Surrogate-model predictions

Q: What does surrogate HSE06 give for the Nb-on-Hf substitution immediately neighbouring the F_O substitutional defect in monoclinic HfO2?
A: The binding energy (positive if they attract) (Fermi level at mid-gap) is -0.31 eV.

Task: estimate the ML-HSE06 result for the Be_i-Li_i pair in cuprite (Cu2O).
Answer: binding energy when E_F lies at the valence band's top -2.06 eV

Task: estimate the surrogate HSE06 result for a Cu_i interstitial beside niobium in place of one silicon atom in α-quartz SiO2 [P3221].
Answer: binding energy (positive if they attract) (Fermi level at mid-gap) -0.1 eV

Q: What does ML-estimated HSE06 give for substitutional Sc on the In site as a nearest neighbour of the Na_In substitutional defect in zinc-blende InP?
A: The binding energy (positive if they attract) (Na_In(0) + Sc_In(0) → Na_In–Sc_In(0)) is 0.11 eV.

Q: What does estimated HSE06 give for a vacancy on the O sublattice paired with substitutional B on the Ti site at nearest-neighbour distance in rutile TiO2 [P42/mnm]?
A: The reaction energy gain for B_Ti(-1) + v_O(+1) → B_Ti–v_O(0) is 0.37 eV.

Q: What does ML-HSE06 give for an Al_Si substitution paired with interstitial F in sinoite (Si2N2O)?
A: The binding energy of the pair in charge state -1 is 0.54 eV.

Q: What does ML-HSE06 give for the N_i defect immediately neighbouring an interstitial Cr atom in diamond cubic Si [Fd-3m]?
A: The pair binding energy for a Fermi level at mid-gap is 1.6 eV.

Task: estimate the ML-predicted hybrid DFT (HSE06) result for a pair made of substitutional Cl and a vanadium interstitial defect in diamond-cubic Ge.
Answer: binding energy Eb ((Cl_Ge-vanadium_i)^2+ formed from Cl_Ge^+ + vanadium_i^+, positive = bound) 1.2 eV